crystal	symmetry	theory	onset of direct absorption at 1 per μm [eV]
monoclinic V14Mn2TiTa7O36	No. 6	ML-r2SCAN+U shifted to the HSE06 gap	1.99
tetragonal Sb2O9S2	No. 92	ML-r2SCAN shifted to the HSE06 gap	5.72
C9H15N3O6S	P-1	ML-r2SCAN+rVV10 shifted to the HSE06 gap	3.64
Cs3CeAc3Se8	R-3m	ML-r2SCAN+rVV10 shifted to the HSE06 gap	2.38
tetragonal MnPdTl2Cl6	No. 87	ML-r2SCAN+U shifted to the HSE06 gap	2.18
trigonal Ir2MnBa3O8	No. 164	ML-r2SCAN+U shifted to the HSE06 gap	2.27
hexagonal SnSrSeS	No. 186	ML-r2SCAN+rVV10 shifted to the HSE06 gap	1.38
Ge2MoN4	P21/m	ML-r2SCAN shifted to the HSE06 gap	1.72
trigonal CdMg3Sr2O6	No. 156	ML-r2SCAN shifted to the HSE06 gap+SOC	3.50
orthorhombic BiSrLiS3	No. 62	ML-r2SCAN shifted to the HSE06 gap	2.36
KNaFe2Br8	P-3	ML-r2SCAN+U+rVV10 shifted to the HSE06 gap	3.11
orthorhombic HgCu2SiSe3S	No. 31	ML-r2SCAN shifted to the HSE06 gap	1.15
monoclinic Cu3RbS2	No. 12	ML-r2SCAN shifted to the HSE06 gap	1.65
rhombohedral SnSe2O6	No. 146	ML-r2SCAN+rVV10 shifted to the HSE06 gap	4.89
trigonal Li3CsSe2	No. 164	ML-r2SCAN shifted to the HSE06 gap+SOC	3.46
Rb2ThO3	C2/m	ML-r2SCAN+rVV10 shifted to the HSE06 gap	5.24
Sb2Er2B2SeO10	P21/c	ML-r2SCAN shifted to the HSE06 gap	4.05
rhombohedral W2CoLa2Ba2O12	No. 166	ML-r2SCAN+U shifted to the HSE06 gap	3.43
TlPbLaBr6	P-31c	ML-r2SCAN shifted to the HSE06 gap+SOC	3.85
monoclinic PaGeBr6	No. 12	ML-r2SCAN+rVV10 shifted to the HSE06 gap	3.74
triclinic Pb2LiCsCl6	No. 1	ML-r2SCAN+rVV10 shifted to the HSE06 gap	3.89
triclinic C14H13AlNO7	No. 2	ML-r2SCAN+rVV10 shifted to the HSE06 gap	3.93
tetragonal TaY4As3O16	No. 129	ML-r2SCAN shifted to the HSE06 gap	5.73
MgCrO(LaO3)	Pmc21	ML-r2SCAN+U shifted to the HSE06 gap	4.69
trigonal Y2TmO3BrCl2	No. 164	ML-r2SCAN shifted to the HSE06 gap	5.96
triclinic S5H8N12O5	No. 2	ML-r2SCAN+rVV10 shifted to the HSE06 gap	5.73
Cu3Hf2Nb2O12	Pn-3	ML-r2SCAN+U shifted to the HSE06 gap	3.71
tetragonal Fr3CsRbH5Au3	No. 127	ML-r2SCAN shifted to the HSE06 gap	1.76
tetragonal PdYbF4	No. 99	ML-r2SCAN shifted to the HSE06 gap	1.13
AlW2VO8	P2/c	ML-r2SCAN+U shifted to the HSE06 gap	1.49
tetragonal SnBiO2Br	No. 107	ML-r2SCAN shifted to the HSE06 gap+SOC	1.98
C14H10Li2N2O9	C2/c	ML-r2SCAN+rVV10 shifted to the HSE06 gap	3.96